| compound | symmetry | system | functional | ionization potential [eV] |
|---|---|---|---|---|
| RbRhF6(100) | #198 | from the bulk band edges | ML-r²SCAN | 8.02 |
| K2PdBr6 (potassium hexabromopalladate(IV)) | #225 | (110) face, from the bulk band edges | ML-r2SCAN+rVV10 | 6.84 |
| NiAs2O6 | P-1 | (10-1) surface, from the bulk band edges | ML-HSE06 | 9.17 |
| K3BiAs2(001) | #15 | from the bulk band edges | ML-HSE06 | 2.87 |
| NiNb2O6 (nickel niobate) | #136 | (110) face, from the bulk band edges | ML-HSE06 | 8.39 |
| Al4Ga2Sb3AsP2(001) | #122 | from the bulk band edges | ML-HSE06 | 5.33 |
| YIr2P2(0001) | #154 | from the bulk band edges | ML-HSE06 | 4.62 |
| BeO (beryllium oxide) | #29 | (010) face, from the bulk band edges | ML-r2SCAN+rVV10 | 7.69 |
| C2H10CdCl4O2(100) | #14 | from the bulk band edges | ML-r2SCAN+rVV10 | 7.65 |
| Y4Hf3O12(001) | #2 | from the bulk band edges | ML-HSE06 | 7.82 |
| Sc2SnS4(010) | #66 | from the bulk band edges | ML-HSE06 | 5.05 |
| Sc2HfO5(10-1) | #15 | from the bulk band edges | ML-r²SCAN | 7.11 |
| Ca2As2O6(011) | #14 | from the bulk band edges | ML-HSE06 | 6.53 |
| Ag2SnTe2S(010) | #36 | from the bulk band edges | ML-HSE06 | 5.43 |
| SrSn2Se5(110) | #2 | from the bulk band edges | ML-r²SCAN | 5.73 |
| Ba5Sb3As3S2O26(0001) | #149 | from the bulk band edges | ML-r²SCAN | 4.63 |